{"compound": "monoclinic GaRuCuS₃", "space_group": "Cc", "method": "ML-HSE06+D3", "estimated energy gap [eV]": 1.24}